# Predictions of a model fitted to DFT for materials that may not exist

crystal & symmetry & method & remark & highest-frequency Γ mode without LO–TO splitting [cm^-1] \\
\hline
LiSb(PO$_{4}$)$_{2}$ & Pnna, orthorhombic & ML-r2SCAN+U & without LO-TO splitting & 1270 \\
Na$_{12}$Ge$_{7}$Pb$_{3}$S$_{2}$O$_{18}$ & P4/m, tetragonal & ML-r2SCAN & without LO-TO splitting & 821 \\
Li$_{2}$Zn$_{2}$W$_{2}$O$_{9}$ & P$\bar{3}$c1, trigonal & ML-r2SCAN & without LO-TO splitting & 874 \\
Hg2AuPO4 & Pbam & ML-r2SCAN & without LO-TO splitting & 1064 \\
Rb$_{7}$TlAsPd$_{11}$Se$_{17}$ & P1, triclinic & ML-r2SCAN+rVV10 & without LO-TO splitting & 279 \\
Al$_{3}$InSnSb$_{2}$Se & P2$_{1}$/c, monoclinic & ML-r2SCAN+rVV10 & without LO-TO splitting & 364 \\
SrZrTeO6 & P312 & ML-PBE0 & without LO-TO splitting & 691 \\
FrCs$_{3}$Rb$_{8}$SiGe$_{3}$F$_{28}$ & P$\bar{1}$, triclinic & ML-r2SCAN & without LO-TO splitting & 688 \\
Al$_{3}$Ni$_{5}$Ge$_{10}$Au$_{2}$ & P2$_{1}$, monoclinic & ML-r2SCAN & without LO-TO splitting & 325 \\
Cu3YBi2 & P-3m1 & ML-r2SCAN & without LO-TO splitting & 177 \\
Sc3Co3Al2Te & P4/nmm & ML-r2SCAN+rVV10 & without LO-TO splitting & 372 \\
Y$_{3}$TeO$_{7}$ & C222$_{1}$, orthorhombic & ML-r2SCAN+U & without LO-TO splitting & 730 \\